ML estimates for known or invented materials (not calculations)

Compound	Symmetry	Functional	Effective hole mass parallel to the ab plane [m_e]
NiSr2Te3O12	R-3m	ML-r2SCAN+U	4.4
AlRaO2F	P4mm	ML-r2SCAN meta-GGA	0.87
RuNiHf2Sb2	I-42d	ML-r2SCAN meta-GGA	0.55
CdBeS2	P-4m2	ML-r2SCAN meta-GGA	0.71
AuBiSeS	R3m	ML-r2SCAN+rVV10	1.21
Sn2Zn3Zr6MgO24	P42/mnm	ML-r2SCAN meta-GGA	3.4
ZnMnGa4S8	P-4	ML-r2SCAN meta-GGA	3.7
Sc3CeRb3Te2S6	P-42m	ML-r2SCAN+rVV10	0.70
GdCsTe2	R-3m	ML-r2SCAN+rVV10	0.42
Ba2SeS	P4/mmm	ML-r2SCAN+rVV10	0.78
SrMnF4	I41/amd	ML-r2SCAN+U	10.9
CaAg2GeS4	I-42m	ML-r2SCAN meta-GGA	0.76
Sr3Zn2Bi2SeO7	P-3m1	ML-r2SCAN meta-GGA	1.17
InMg2CuTe4	I-42m	ML-r2SCAN meta-GGA	0.85
MnCuCs2F6	P4/nmm	ML-r2SCAN+U+rVV10	1.72
BaCsSb	P4/nmm	ML-r2SCAN+rVV10	1.56
TeSe3	P3121	ML-r2SCAN meta-GGA	0.66
NaMg2RuH7	P63/mmc	ML-r2SCAN meta-GGA	8.5
PbLi2Te3S12	R-3m	ML-r2SCAN meta-GGA	1.33
Ag4Mg3Cl10	I4/mmm	ML-r2SCAN+rVV10	1.63
Cs2PaOCl5	I4mm	ML-r2SCAN+rVV10	4.3
MnFe2Sb2Ta6O24	R-3	ML-r2SCAN+U	12.1
AlY2TlSe4	P-6m2	ML-r2SCAN+rVV10	0.82
PtCs4O5	I4	ML-r2SCAN meta-GGA	17.8
ZnAsO3	R-3c	ML-r2SCAN+U	1.75
FrN3	I4/mcm	ML-r2SCAN meta-GGA	2.63
MoNbAgO6	P312	ML-r2SCAN meta-GGA	1.36
CaBaPF	P4/nmm	ML-r2SCAN+rVV10	1.79
Ba2N2O5Te2	I4/mmm	ML-r2SCAN+rVV10	0.75
La2Zr2O5Te2	I4/mmm	ML-r2SCAN+rVV10	0.36
CaMgS2	P3m1	ML-r2SCAN meta-GGA	1.89
BaSnAs2	I-42d	ML-r2SCAN+rVV10	0.49